# Machine-learning estimates for known or invented materials (not calculations)

According to ML-r²SCAN, the Ag host with Na solute at T = 650 K has a Gibbs energy of GB segregation of -0.25 eV. At the ML-r²SCAN level, the Rh host with V solute at T = 500 K shows a Gibbs energy of GB segregation of -0.13 eV. According to ML-r²SCAN, the Ti host with Cu solute at T = 800 K has a Gibbs energy of GB segregation of -0.41 eV. At the ML-r²SCAN level, the Cu host with Ga solute at T = 750 K shows a Gibbs energy of GB segregation of -0.22 eV. According to ML-r²SCAN, the Ag host with Pb solute at T = 400 K has a Gibbs energy of GB segregation of -0.34 eV. According to ML-r²SCAN, N in Rh at 800 K has a Gibbs energy of GB segregation of -0.86 eV. At the ML-r²SCAN level, C in Co at 550 K shows a Gibbs energy of GB segregation of -0.68 eV. At the ML-r²SCAN level, Mg in Co at 900 K shows a Gibbs energy of GB segregation of -0.50 eV. At the ML-r²SCAN level, the W host with Cl solute at T = 650 K shows a Gibbs energy of GB segregation of -2.80 eV. According to ML-r²SCAN, the Au host with Se solute at T = 900 K has a Gibbs energy of GB segregation of -0.44 eV. According to ML-r²SCAN, the Mo host with F solute at T = 400 K has a Gibbs energy of GB segregation of -2.68 eV. At the ML-r²SCAN level, the Ir host with Tc solute at T = 600 K shows a Gibbs energy of GB segregation of -0.06 eV. At the ML-r²SCAN level, the Ni host with Mo solute at T = 550 K shows a Gibbs energy of GB segregation of -0.28 eV. At the ML-r²SCAN level, K in Ag at 450 K shows a Gibbs energy of GB segregation of -0.88 eV. According to ML-r²SCAN, the Ru host with Mg solute at T = 750 K has a Gibbs energy of GB segregation of -0.57 eV. At the ML-r²SCAN level, the Ag host with Sn solute at T = 650 K shows a Gibbs energy of GB segregation of -0.14 eV.